Ga2Ta8Au3 [R-3m] was studied in ML-DFT-r2SCAN, where its free-carrier plasma frequency equals 2.96 eV.